Surrogate-model predictions

Within ML-predicted r²SCAN+rVV10, fcc Au(100) on a hexagonal K$_3$Bi(10$\bar{1}$0) substrate (remark: this method failed a lab check: work of separation) is found to have a work of separation of 1.1 J/m².

Within ML-predicted r²SCAN+rVV10, R-3m PtTe(0001) on P63/mmc Ti(10-11) is found to have a work of separation of 2.5 J/m².

tetragonal ZrAl$_3$(001) on a rhombohedral LaCuO$_2$(01$\bar{1}$2) substrate was studied in ML-predicted r²SCAN+rVV10 (remark: this method failed a lab check: work of separation), where its work of separation equals 1.4 J/m².

Within ML-predicted r²SCAN+rVV10, Ag(001) on V2C(111) (ζ-Fe2N structure) (remark: this method has passed no lab check, and failed one on pairs that react) is found to have a work of separation of 2.5 J/m².

Cmcm NiB(010) on Pn-3m Cu2O(110) was studied in ML-predicted r²SCAN+rVV10 (remark: this method failed a lab check: work of separation), where its work of separation equals 2 J/m².

Fm-3m HoTe(100) on C2/m Ni3Sn4(001) was studied in ML-predicted r²SCAN+rVV10, where its work of separation equals 1.5 J/m².

Within ML-predicted r²SCAN+rVV10, Mg(0001) on La2SiO5(−101) (X1 oxyorthosilicate structure) (remark: this method failed a lab check: a work of adhesion's change between two substrates) is found to have a work of separation of 0.8 J/m².

Within ML-predicted r²SCAN+rVV10, rhombohedral AgScO$_2$(01$\bar{1}$2) on an orthorhombic LaAsTe(101) substrate is found to have a work of separation of 0.9 J/m².

Within ML-predicted r²SCAN+rVV10, Na(110) bonded to β-gallia-type Al$_2$O$_3$(100) (remark: this method failed a lab check: a work of adhesion's change between two substrates) is found to have a work of separation of 0.4 J/m².

Within ML-predicted r²SCAN+rVV10, hexagonal SrP(10$\bar{1}$0) on a cubic SrF$_2$(110) substrate is found to have a work of separation of 0.9 J/m².

Pm-3n W(111) on P63mc InN(0001)B was studied in ML-predicted r²SCAN+rVV10 (remark: this method failed a lab check: work of separation), where its work of separation equals 4.8 J/m².

Within ML-predicted r²SCAN+rVV10, Zn(0001) bonded to KBr(110) (remark: this method failed a lab check: a work of adhesion's change between two substrates) is found to have a work of separation of 0.3 J/m².

Within ML-predicted r²SCAN+rVV10, tetragonal TiAlN$_2$(001) [rock salt (100)] on an orthorhombic LaOS(110) substrate (remark: this method failed a lab check: work of separation) is found to have a work of separation of 1.3 J/m².

spinel Co$_3$O$_4$(110) on a rhombohedral NaInS$_2$(10$\bar{1}$4) substrate was studied in ML-predicted r²SCAN+rVV10, where its work of separation equals 1.1 J/m².

Within ML-predicted r²SCAN+rVV10, tetragonal TiSb$_2$(112) on a cubic TaIr$_3$(111) substrate is found to have a work of separation of 3.2 J/m².

hexagonal Pd$_2$Si(10$\bar{1}$0) on a NaCl-type LuN(100) substrate was studied in ML-predicted r²SCAN+rVV10 (remark: this method failed a lab check: work of separation), where its work of separation equals 2.4 J/m².